| compound | method | specific interfacial energy [J m-2] |
|---|---|---|
| interface between VB and Si(001), with Pt segregated at the interface | ML-r2SCAN | 1.59 |
| interface between Hf3Si2 and ZnS(110) | ML-r2SCAN | 0.35 |
| Gd3Si5 on N-terminated diamond(001) | ML-r2SCAN | 2.02 |
| interface between LaH2 and O-terminated diamond(001) | ML-r2SCAN | -5.50 |
| interface between V2B3 and GaN(000-1) | ML-r2SCAN | 2.25 |
| interface between NbS and BeTe(001) | ML-r2SCAN | -0.12 |
| interface between RhO2 and InGaP2(110) | ML-r2SCAN | -3.73 |
| interface between GdSi and 4H-SiC(0001) | ML-r2SCAN | 1.94 |
| interface between Bi and c-BN(110) | ML-r2SCAN | 3.42 |
| interface between CaSi and InAlAs2(001) | ML-r2SCAN | -0.50 |
| interface between YNi3 and Ga2AsP(001) | ML-r2SCAN | -0.51 |
| interface between YPd3 and Si(110), with Zn segregated at the interface | ML-r2SCAN | 0.08 |
| HfNi2Ga on Si(001) | ML-r2SCAN | 0.36 |
| interface between W5Si3 and β-Ga2O3(001) | ML-r2SCAN | 1.48 |
| YPt3 on ZnO(000-1) | ML-r2SCAN | -0.27 |
| interface between Nb5Si3 and β-Ga2O3(-201) | ML-r2SCAN | 0.17 |
| interface between Zr2Ga and N-terminated diamond(001) | ML-r2SCAN | 1.36 |
| In on BAs(110) | ML-r2SCAN | 0.80 |
| interface between ZrRu2 and BAs(001) | ML-r2SCAN | 0.62 |
| interface between Bi and AlAs(001) | ML-r2SCAN | 0.77 |
| ErSi on ZnO(0001) | ML-r2SCAN | -5.08 |
| interface between ZrBi and Si(110), with Pt segregated at the interface | ML-r2SCAN | -0.15 |
| interface between MgAu and H-terminated diamond(111) | ML-r2SCAN | -0.17 |
| Nb3In on InGaAs2(001) | ML-r2SCAN | 0.31 |